All values below are estimates from a machine-learned model of what the named method would give, not calculations or measurements. Some random noise has been added.

[ML-predicted r²SCAN] The segregation energy (final minus initial energy as the dopant leaves the semiconductor interior for the best interface site) for substitutional nitrogen on the Si site at the plane of contact between a-Si$_{0.7}$Ge$_{0.3}$O$_{2}$ and Si(001) (remark: an idealized interface; a learned potential made the glass) is about -2.5 eV.
For a system consisting of the AuCu (relaxed from COD 9004223)/SiGe(110) heterointerface hosting one scandium atom in an interstitial position (remark: an idealized interface), the ML-predicted r²SCAN segregation energy (final minus initial energy as the dopant leaves the semiconductor interior for the best interface site) is -2.2 eV.
For magnesium on the Si sublattice at an interface site in the Cd/Si(111) stack (remark: an idealized interface), we find the ML-predicted r²SCAN interfacial segregation energy (energy at the preferred interface site, taking the semiconductor interior as zero) to be about -1.7 eV.
For interstitial palladium sitting between the Mo film and the Ge(110) surface (remark: an idealized interface), we find the ML-predicted r²SCAN segregation energy to be -2.2 eV.
Modelling one scandium atom in an interstitial position at the plane of contact between ZrGe$_{2}$ and SiGe(110) (remark: an idealized interface) with ML-predicted r²SCAN, one finds that the segregation energy (final minus initial energy as the dopant leaves the semiconductor interior for the best interface site) is -2.5 eV.
System: the Rh$_{2}$Si (Co2Si type)/SiGe(001) interface with the Mo_i defect (remark: an idealized interface); functional: ML-predicted r²SCAN; solute segregation energy (energy with the dopant at its preferred interface site less that with it in the semiconductor): about -2.73 eV.
The predicted segregation energy (minimum dopant energy over interface sites minus its energy within the semiconductor) for an interface between LaB$_{6}$ and Si(111) containing manganese at an interstitial site (remark: an idealized interface), using ML-predicted r²SCAN, is -1.7 eV.
Within the ML-predicted r²SCAN approximation, the segregation energy for the Lu (hcp)/Si(111) heterointerface hosting a substitutional beryllium atom (remark: an idealized interface) takes the value about -1.7 eV.
For the HfGe/Si(111) interface with a single cobalt interstitial (remark: an idealized interface), the bulk-to-interface transfer energy (dopant energy at the best interface site minus that in the semiconductor) expected from ML-predicted r²SCAN is -3.1 eV.
Question: For one tellurium atom in place of a host Si atom at the buried interface of CaSi-covered SiGe(001) (remark: an idealized interface), what is the interfacial dopant segregation energy in ML-predicted r²SCAN? Answer: -3.33 eV.
If you need the interface segregation energy for interstitial scandium placed at the Nb$_{6}$C$_{5}$-on-Si(111) interface (remark: an idealized interface), ML-predicted r²SCAN gives -2.4 eV.
